Calculated results with some random noise added

## monoclinic HfO2 (space group P21/c), La_Hf-Sr_Hf pair
approximate HSE06 results
binding energy at E_F = mid-gap: -0.25 eV

## 4H-SiC, B_Si substitution next to substitutional Be on the Si sublattice
approximate HSE06 results
charge-conserving binding energy for B_Si(-1) + Be_Si(0) → B_Si–Be_Si(-1): 0.81 eV